Estimates, from a fitted model

# ML-estimated fundamental gap [electronvolts]; ML-estimated bulk modulus [GPa]
Ba₀.₉₈Cs₀.₀₂TiF₆: 5.9 43.4
CsAl₅Cd₄S₁₂: 3.4 34.6
NaLi₂Mo₂H₄NO₈: 3.9 31.5
CsErO2: 4.7 88
BaLa₂Bi₂O₇: 2.8 73
BaMn₂P₁.₇As₀.₃: 0.80 54
Cs₆Mg₃P₄Se₁₆: 2.5 15.2
Li₀.₅Si₀.₀₅Ge₀.₉₅Pb₁.₇₅S₄: 2.1 34.0
Mg₀.₈Hg₀.₂Se: 2.2 49.6
TlSbP₂S₆: 2.3 20.2
Ga₂GeS: 1.5 68
S₆Ni₃Se: 0.48 82
VAgP₂O₈: 2.0 59
Ba₂Hg₀.₂Sc₀.₈B₁.₂S₅.₂: 2.7 43.1
Sr₁.₉₈Ba₀.₀₂GeN₂: 0.9 73
Ba₂Y₀.₉La₀.₁GaTe₅: 1.1 32.5